orthorhombic Mg5Rh3 (space group Cmmm, orthorhombic), (010) face by ML-RPBE -> surface formation energy 0.90 J m-2
Hf9Sc4Ta8Rh3 (space group P63/mmc) by ML-r²SCAN -> resistivity ρ at 300 K 173 uOhm cm
K2RuBr2Cl4 (space group Fmmm) by ML-r²SCAN+rVV10 -> hole effective mass 2.44 m_e
hexagonal Ca5Li3N (space group P63/mcm, hexagonal), (11-22) face by ML-RPBE -> O adsorption energy (RPBE) -2.77 eV
amorphous Zn81Ga19 oxide by ML-r²SCAN+rVV10 (remark: a learned potential made the glass) -> volumetric mass density 5.41 g/cm³
orthorhombic Ba3MgSn2 (space group Ibam, orthorhombic) by ML-r²SCAN -> electron effective mass m* 0.33 m_e
rhombohedral K3Tl3PbO8 (space group R-3m, rhombohedral) by ML-r²SCAN -> estimated E_gap 1.30 eV
crystalline Ti3ZrC4 on amorphous ZrO2 by ML-r²SCAN (remark: a learned potential made the glass) -> unrelaxed W_sep 2.10 J m-2
amorphous Nb2O5/Bi2O3-doped TiO2 (4.3 mol% Nb2O5 and 3.8 mol% Bi2O3) by ML-r²SCAN (remark: a learned potential made the glass) -> dielectric constant κ (static) 32.7
monoclinic La2CoPt (space group Cm, monoclinic) by ML-r²SCAN -> plasma energy 2.65 eV
Sr2CuSi (space group R3m) by ML-r²SCAN -> ΔEf -0.32 eV/atom
orthorhombic Sr4Ga7FeO16 (space group Pnma, orthorhombic), (010) face by ML-r²SCAN -> surface formation energy 1.25 J m-2
hexagonal Li3Ca2Zn6Cu19Si3 (space group P-62m, hexagonal), (11-21) face by ML-RPBE -> CO adsorption energy using the revised PBE functional of Hammer, Hansen and Nørskov -0.80 eV
BaCa2P2 (space group P-3m1), interstitial Ca, in the growth that favours it most by ML-r²SCAN+rVV10 with HSE06 band edges (remark: further charges may be stable) -> ΔHf (EF = E_VBM + Eg/2) -0.21 eV
TiN(001)/Sn-terminated CaSnO3(010) (orthorhombic perovskite structure) interface by ML-r²SCAN+rVV10 with HSE06 band edges -> Schottky barrier Φn 0.48 eV
HfMo2O8 (space group P213), (100) surface by an ML model of the study of adsorption in HSE06 (starting from r²SCAN's structures) -> H adsorption energy (HSE06) -0.55 eV
orthorhombic Ba2PbTiO6 (space group Pmc21, orthorhombic), Ti_Ba by ML-DD-RSH-CAM (remark: further charges may be stable) -> acceptor ionization energy (-/0) 3.00 eV
monoclinic HgAg2IrF8 (space group P2/m, monoclinic) by ML-r²SCAN -> rigidity modulus 12.1 GPa
β-Al1.25In0.5Ga0.25O3/β-AlIn0.25Ga0.75O3 heterojunction, coherently strained to (010)-oriented β-In0.25Ga1.75O3 by an ML model of a dielectric-dependent hybrid + spin-orbit coupling (remark: this method failed a lab check) -> conduction band discontinuity ΔEc (positive if higher in β-AlIn0.25Ga0.75O3) 0.17 eV
orthorhombic SrNi2O5 (space group Pmmn, orthorhombic) by ML-r²SCAN+U -> average linear thermal expansion coefficient at 300 K 8.0 ppm/K
Cs2ZnSe2 (space group P-421m) by ML-DD-r²SCANH with spin-orbit coupling -> estimated E_gap 3.38 eV
rhombohedral Sb (space group R-3m, rhombohedral), yttrium dissolved at low concentration by ML-r²SCAN+rVV10 -> solution enthalpy referenced to the pure solute element -1.10 eV
amorphous Te45Ge36Se19 by ML-r²SCAN (remark: a learned potential made the glass) -> dielectric constant κ (static) 20.5
tetragonal YAl47Si16 (space group I4/mmm, tetragonal) by ML-r²SCAN -> ΔEf 0.14 eV/atom